Properties predicted by machine learning (not first-principles results):

* Ca2HfO5Zn (space group Cmc21), 300 K: ML-r2SCAN meta-GGA kL (no isotope scattering) 4 W/(m K)
* AsF7LaLiO (space group P-1): ML-r2SCAN meta-GGA isotopically pure average lattice thermal conductivity at 300 K (r2SCAN, BTE) 1.4 W/(m K)
* Cd3O5Zn2 (space group I4/m), 300 K: ML-r2SCAN meta-GGA kL (no isotope scattering) 4 W/(m K)
* CaSiO3 (monocalcium silicate) (space group C2/c): ML-r2SCAN meta-GGA isotopically pure average lattice thermal conductivity at 300 K (r2SCAN, BTE) 2.8 W/(m K)
* BaLa2Ir2H12Te (space group C2/m), temperature: 300: ML-r2SCAN meta-GGA isotopically pure average lattice thermal conductivity at 300 K (r2SCAN, BTE) 4 W/(m K)
* MgVH26C26S4 (space group P-1), at 300 K: ML-r²SCAN+rVV10 kL (no isotope scattering) 3.1 W/(m K)
* HgMo3Se6 (space group P-3m1), temperature: 300: ML-r²SCAN+rVV10 isotopically pure average lattice thermal conductivity at 300 K (r2SCAN, BTE) 8 W/(m K)
* CdMg2O18Ta3V3 (space group Pbcn), 300 K: ML-r²SCAN+U kL (no isotope scattering) 2.0 W/(m K)
* As2BaO8V (space group P21/c), 300 K: ML-r²SCAN+U kL (no isotope scattering) 1.2 W/(m K)
* ZnCdGe2O6 (space group R3), at 300 K: ML-r²SCAN+U kL (no isotope scattering) 6 W/(m K)
* Ga2MgO8Si2 (space group P-3c1), 300 K: ML-r2SCAN meta-GGA kL (no isotope scattering) 12 W/(m K)
* zircon-type tantalum orthoborate, 300 K: ML-r2SCAN meta-GGA kL (no isotope scattering) 44 W/(m K)
* Hg2MgTe3 (space group Imm2): ML-r2SCAN meta-GGA isotopically pure average lattice thermal conductivity at 300 K (r2SCAN, BTE) 0.8 W/(m K)
* Ac2HgO4 (space group C2/m), 300 K: ML-r²SCAN+U kL (no isotope scattering) 5 W/(m K)
* BaBiBr5 (space group P2/m), 300 K: ML-r²SCAN+rVV10 kL (no isotope scattering) 0.5 W/(m K)
* BaHo2O4 (space group Pmn21), 300 K: ML-r2SCAN meta-GGA kL (no isotope scattering) 5 W/(m K)
* AlC2O4Sr2Y3 (space group P21), temperature: 300: ML-r2SCAN meta-GGA isotopically pure average lattice thermal conductivity at 300 K (r2SCAN, BTE) 3.2 W/(m K)
* B6BrCs3F12Se4 (space group P63mc), 300 K: ML-r2SCAN meta-GGA kL (no isotope scattering) 0.6 W/(m K)
* CrGeO5Sm (space group Pbam): ML-r2SCAN meta-GGA isotopically pure average lattice thermal conductivity at 300 K (r2SCAN, BTE) 10 W/(m K)
* Ag3Li2S7TaTi (space group P21/m): ML-r2SCAN meta-GGA isotopically pure average lattice thermal conductivity at 300 K (r2SCAN, BTE) 0.7 W/(m K)
* O6RhScY2 (space group P21/c), 300 K: ML-r2SCAN meta-GGA kL (no isotope scattering) 5 W/(m K)
* CuZrO3 (space group P-1), at 300 K: ML-r2SCAN meta-GGA kL (no isotope scattering) 8 W/(m K)
* LiZn(CO3)(OCu) (space group Pc), at 300 K: ML-r2SCAN meta-GGA kL (no isotope scattering) 2.3 W/(m K)
* P4Sc2Sr3 (space group C2/c), 300 K: ML-r2SCAN meta-GGA kL (no isotope scattering) 2.1 W/(m K)